## largely disordered ZnZr deposited on amorphous HfO2, interfacial oxygen 4.5 nm⁻²
ML-r2SCAN results
remark: a learned potential made the glass; this method failed a lab check
EWF: 3.72 eV

## BiCu deposited on amorphous HfSiO4
ML-r2SCAN results
remark: a learned potential made the glass; this method failed a lab check
EWF: 4.46 eV

## largely disordered ZnMg deposited on amorphous HfO2
ML-r2SCAN results
remark: a learned potential made the glass; this method failed a lab check
EWF: 3.37 eV

## RhRu deposited on amorphous SiO2
ML-r2SCAN results
remark: a learned potential made the glass; this method failed a lab check
EWF: 4.46 eV

## largely disordered Fe3Mg on amorphous Al2O3 with 7 O/nm² between them
ML-r2SCAN results
remark: a learned potential made the glass; this method failed a lab check
EWF: 4.11 eV

## Sr3Re deposited on amorphous HfO2, interfacial oxygen 4.5 nm⁻²
ML-r2SCAN results
remark: a learned potential made the glass; this method failed a lab check
EWF: 3.27 eV

## Pt3Zr deposited on amorphous ZrO2, interfacial oxygen 2 nm⁻²
ML-r2SCAN results
remark: a learned potential made the glass; this method failed a lab check
EWF: 4.63 eV

## MnSb deposited on amorphous SiO2
ML-r2SCAN results
remark: a learned potential made the glass; this method failed a lab check
EWF: 4.56 eV

## HfRe deposited on amorphous Al2O3
ML-r2SCAN results
remark: a learned potential made the glass; this method failed a lab check
EWF: 3.67 eV

## largely disordered Ir3W on amorphous HfO2 with 4.5 O/nm² between them
ML-r2SCAN results
remark: a learned potential made the glass; this method failed a lab check
EWF: 5.14 eV

## Al3Mo deposited on amorphous SiO2
ML-r2SCAN results
remark: a learned potential made the glass; this method failed a lab check
EWF: 4.00 eV

## crystalline Ta3AlC4 deposited on amorphous Al2O3, interfacial oxygen 2 nm⁻²
ML-r2SCAN results
remark: a learned potential made the glass; this method failed a lab check
EWF: 4.57 eV

## crystalline W3Mg deposited on amorphous ZrO2, interfacial oxygen 4.5 nm⁻²
ML-r2SCAN results
remark: a learned potential made the glass; this method failed a lab check
EWF: 3.87 eV

## La3Cd deposited on amorphous HfO2, interfacial oxygen 4.5 nm⁻²
ML-r2SCAN results
remark: a learned potential made the glass; this method failed a lab check
EWF: 3.33 eV

## Ca3Ta deposited on amorphous SiO2
ML-r2SCAN results
remark: a learned potential made the glass; this method failed a lab check
EWF: 2.98 eV

## Al3Ir on amorphous HfO2
ML-r2SCAN results
remark: a learned potential made the glass; this method failed a lab check
EWF: 3.48 eV

## largely disordered Sr3Ir deposited on amorphous ZrO2, interfacial oxygen 4.5 nm⁻²
ML-r2SCAN results
remark: a learned potential made the glass; this method failed a lab check
EWF: 3.44 eV

## crystalline TaAlN2 on amorphous HfO2
ML-r2SCAN results
remark: a learned potential made the glass; this method failed a lab check
EWF: 3.94 eV

## crystalline W3YN4 deposited on amorphous Al2O3
ML-r2SCAN results
remark: a learned potential made the glass; this method failed a lab check
EWF: 4.08 eV

## CaRe deposited on amorphous ZrO2
ML-r2SCAN results
remark: a learned potential made the glass; this method failed a lab check
EWF: 3.54 eV

## crystalline NbZrN2 deposited on amorphous Al2O3, interfacial oxygen 7 nm⁻²
ML-r2SCAN results
remark: a learned potential made the glass; this method failed a lab check
EWF: 5.21 eV

## Ru3Hf on amorphous HfSiO4
ML-r2SCAN results
remark: a learned potential made the glass; this method failed a lab check
EWF: 4.35 eV

## BeCr deposited on amorphous HfO2
ML-r2SCAN results
remark: a learned potential made the glass; this method failed a lab check
EWF: 3.72 eV

## crystalline InZr deposited on amorphous HfO2, interfacial oxygen 2 nm⁻²
ML-r2SCAN results
remark: a learned potential made the glass; this method failed a lab check
EWF: 3.74 eV